Values estimated by a neural network for real and hypothetical materials.

| compound | space group | functional | Abbe number |
|---|---|---|---|
| bismuth scandium selenide BiScSe$_{3}$ | C2/c | ML-r²SCAN shifted to the HSE06 gap | 5.5 |